Machine-learning estimates, not calculations

With estimated r²SCAN+rVV10, we obtain for Fm-3m Co(100) on P4/nmm WO3(001) (remark: this method failed a lab check: work of separation) an interface separation energy of 1.17 J/m2.

With estimated r²SCAN+rVV10, we obtain for cubic Ir(100) with a hexagonal Mg(10-11) overlayer an interface separation energy of 4.37 J/m2.

With estimated r²SCAN+rVV10, we obtain for CrB-type NiB(010) with a tetragonal Hf₂Ge(211) overlayer an interface separation energy of 3.39 J/m2.

Calculations on Fm-3m Co2MnGa(110) on Pm-3m HfRu(110) with estimated r²SCAN+rVV10 yield an interface separation energy of 4.4 J/m2.

With estimated r²SCAN+rVV10, we obtain for half-Heusler NdPdBi(110) with a cubic KBr(100) overlayer an interface separation energy of 0.47 J/m2.

With estimated r²SCAN+rVV10, we obtain for Pm-3m LaZn(110) on R-3c LaCuO3(11-20) an interface separation energy of 5.49 J/m2.

Calculations on Mg-ended MgB₂(0001) (aluminium diboride type) with a CuPd(110) overlayer with estimated r²SCAN+rVV10 (remark: this method has passed no lab check, and failed one on pairs that react) yield a work of interfacial separation per unit area of 3.48 J/m2.

With estimated r²SCAN+rVV10, we obtain for Fm-3m Co(111) on P63/mmc Ti3AlC2(0001) an interface separation energy of 4.85 J/m2.

Calculations on rhombohedral CuInO₂(01-12) with a hexagonal Zn(10-10) overlayer with estimated r²SCAN+rVV10 (remark: this method failed a lab check: work of separation) yield an interface separation energy of 0.95 J/m2.

Calculations on ferroelectric orthorhombic HfO₂(110) with a bcc Cr(111) overlayer with estimated r²SCAN+rVV10 (remark: this method failed a lab check: work of separation) yield an interface separation energy of 2.46 J/m2.

Calculations on Fm-3m TaC(100) on R-3m NaRhO2(10-14) with estimated r²SCAN+rVV10 (remark: this method failed a lab check: work of separation) yield an interface separation energy of 2.85 J/m2.

Calculations on orthorhombic CuSbS₂(001) with a tetragonal Ti₂N(210) overlayer with estimated r²SCAN+rVV10 (remark: this method failed a lab check: work of separation) yield an interface separation energy of 3.46 J/m2.

Calculations on cubic ScB₁₂(100) with a cubic MgAu(100) overlayer with estimated r²SCAN+rVV10 yield an interface separation energy of 2.4 J/m2.

Calculations on rock-salt InTe(111) with a hexagonal Hf₅Ge₃(0001) overlayer with estimated r²SCAN+rVV10 yield an interface separation energy of 2.92 J/m2.

Calculations on tetragonal ZnGa₂Te₄(100) with a tetragonal FePd(001) overlayer with estimated r²SCAN+rVV10 (remark: this method failed a lab check: work of separation) yield an interface separation energy of 1.66 J/m2.

Calculations on orthorhombic Sr₂Sn(001) with a δ-NbN(100) overlayer with estimated r²SCAN+rVV10 (remark: this method failed a lab check: work of separation) yield an interface separation energy of 1.01 J/m2.

With estimated r²SCAN+rVV10, we obtain for Ni(001) on CaWO4(001) (scheelite structure) (remark: this method failed a lab check: a work of adhesion's change between two substrates) a work of interfacial separation per unit area of 1.18 J/m2.

Calculations on tetragonal Ba₂ZnN₂(101) with a tetragonal Ta₄N₅(100) overlayer with estimated r²SCAN+rVV10 (remark: this method failed a lab check: work of separation) yield an interface separation energy of 2.31 J/m2.

Calculations on MoN-ended MoN(11−20) (δ-MoN type) with a NiAl(110) overlayer with estimated r²SCAN+rVV10 (remark: this method has passed no lab check, and failed one on pairs that react) yield a work of interfacial separation per unit area of 2.8 J/m2.

With estimated r²SCAN+rVV10, we obtain for tetragonal CsN₃(110) with an anti-ThCr2Si2-type Gd₂BiO₂(101) overlayer (remark: this method failed a lab check: work of separation) an interface separation energy of 0.38 J/m2.

Calculations on α-BaCu₂S₂(001) with an orthorhombic BaAg₂(011) overlayer with estimated r²SCAN+rVV10 (remark: this method failed a lab check: work of separation) yield an interface separation energy of 1.51 J/m2.

Calculations on rhombohedral SrCN₂(01-12) with a trirutile Bi₂MgO₆(110) overlayer with estimated r²SCAN+rVV10 yield an interface separation energy of 1.32 J/m2.

With estimated r²SCAN+rVV10, we obtain for trigonal Sm₂O₂S(01-11) with a bcc V(110) overlayer (remark: this method failed a lab check: work of separation) an interface separation energy of 2.29 J/m2.

Calculations on I4/mmm In(110) on Pm-3m Ni3Si(110) with estimated r²SCAN+rVV10 yield an interface separation energy of 3.2 J/m2.

With estimated r²SCAN+rVV10, we obtain for orthorhombic CaBr₂(100) with a cubic ScSb(100) overlayer (remark: this method failed a lab check: work of separation) an interface separation energy of 0.46 J/m2.

With estimated r²SCAN+rVV10, we obtain for monoclinic BiVO₄(11-1) with a hexagonal Nb₃S₄(10-10) overlayer (remark: this method failed a lab check: work of separation) an interface separation energy of 1.35 J/m2.

Calculations on L12 ThRh₃(110) with a cubic LaCd(110) overlayer with estimated r²SCAN+rVV10 yield an interface separation energy of 4.07 J/m2.

With estimated r²SCAN+rVV10, we obtain for cubic MgRh₂O₄(110) with a tetragonal NbAs(101) overlayer (remark: this method failed a lab check: work of separation) an interface separation energy of 3.52 J/m2.

Calculations on rhombohedral Ba₂BiSbO₆(11-20) with a tetragonal AgInSe₂(110) overlayer with estimated r²SCAN+rVV10 yield an interface separation energy of 0.63 J/m2.

Calculations on Al3Sc(111) on TeO2(101) (paratellurite structure) with estimated r²SCAN+rVV10 (remark: this method failed a lab check: a work of adhesion's change between two substrates) yield a work of interfacial separation per unit area of 2.15 J/m2.

With estimated r²SCAN+rVV10, we obtain for CsCl-type YbIn(110) with a hexagonal Be(0001) overlayer an interface separation energy of 2.25 J/m2.

With estimated r²SCAN+rVV10, we obtain for hexagonal Ru(10-11) with a rutile IrO₂(110) overlayer an interface separation energy of 3.2 J/m2.